formula, symmetry, functional, result
CaAg₃PbF₉, #125, ML-r2SCAN, pressure derivative of the band gap -43 meV/GPa
Ti₃Pa₃C, #227, ML-PBEsol, D(EF) 1.41 per eV per atom